Predictions of a model fitted to DFT:

[ML-r2SCAN meta-GGA] Mg2In3Sn (Fmmm), neutral In vacancy: change in total cell magnetization due to one vacancy = 0.004 μ_B
[ML-r²SCAN+rVV10] orthorhombic K2LiVSe4 (Fddd, #70), neutral Vac_Li center: change in total cell magnetization due to one vacancy = 0.416 μ_B
[ML-r2SCAN meta-GGA] monoclinic K4Te2S3O3 (P2_1/c, #14), neutral V_S center: change in total cell magnetization due to one vacancy = -0.007 μ_B
[ML-r2SCAN meta-GGA] tetragonal Ca4Sc2N (I4_1/amd, #141), neutral V_N center: change in total cell magnetization due to one vacancy = 0.005 μ_B
[ML-r2SCAN meta-GGA] orthorhombic CaAuSn2 (Cmcm, #63), neutral V_Sn center: change in total cell magnetization due to one vacancy = 0.000 μ_B
[ML-r2SCAN meta-GGA] orthorhombic NbMn2O5 (Pbam, #55), neutral V_O center: change in total cell magnetization due to one vacancy = 0.012 μ_B
[ML-r²SCAN+U] Ti2AlFeSi2O11 (P1), neutral O vacancy: change in total cell magnetization due to one vacancy = 0.020 μ_B
[ML-r2SCAN meta-GGA] Mg3AuS (Pm-3m), neutral S vacancy: change in total cell magnetization due to one vacancy = -0.007 μ_B
[ML-r2SCAN meta-GGA] trigonal RbK2GdTa2O8 (P-3m1, #164), neutral V_O center: change in total cell magnetization due to one vacancy = 0.001 μ_B
[ML-r2SCAN meta-GGA] orthorhombic Hf2GaO4 (Imma, #74), neutral V_O center: change in total cell magnetization due to one vacancy = -0.001 μ_B
[ML-r2SCAN meta-GGA] rhombohedral Fe3Co4Ge (R-3m, #166), neutral V_Ge center: change in total cell magnetization due to one vacancy = 0.038 μ_B
[ML-r2SCAN meta-GGA] YSc4N4 (I4/m), neutral N vacancy: change in total cell magnetization due to one vacancy = 0.005 μ_B
[ML-r²SCAN+U] monoclinic BeC2O4 (P2_1/c, #14), neutral V_Be center: change in total cell magnetization due to one vacancy = 0.722 μ_B
[ML-r2SCAN meta-GGA] tetragonal ScNiRu2B (P4/mmm, #123), neutral V_B center: change in total cell magnetization due to one vacancy = 0.036 μ_B
[ML-r2SCAN meta-GGA] orthorhombic HfTi2N (Cmmm, #65), neutral V_N center: change in total cell magnetization due to one vacancy = 0.003 μ_B
[ML-r2SCAN meta-GGA] Sr10As2Te7 (C2/m), neutral Te vacancy: change in total cell magnetization due to one vacancy = 0.006 μ_B